{"formula": "aluminum oxyhydroxide", "sg": "Pnma, orthorhombic", "case": "interstitial lithium atom", "xc": "ML-DFT-HSE06", "remark": "further charges may be stable", "(+/0) thermodynamic transition level above the valence band edge [eV]": 7.49}
{"formula": "antipovite (Cu₅O₁₀P₂)", "xc": "ML-DFT-r2SCAN", "remark": "without LO-TO splitting", "ω_max(Γ) [cm⁻¹]": 1095}
{"formula": "C solute in hcp Co at 900 K", "xc": "ML-DFT-r2SCAN", "segregation free energy at grain boundaries (ΔF_seg) [eV]": -0.54}
{"formula": "SnNi₂F₆", "sg": "P3̄1m, trigonal", "case": "at 300 K", "xc": "ML-DFT-r2SCAN", "monoisotopic lattice thermal conductivity [W/(m·K)]": 2.37}